Estimates for ideal, clean interfaces

1. I4/mmm TiGa3(112) covered by I4/mmm NbGa3(001): estimated r2SCAN+rVV10 work of separation 2.91 J/m²
2. Pm-3m VIr3(100) on Pnnm PtGe2(110): estimated r2SCAN+rVV10 work of separation 4 J/m²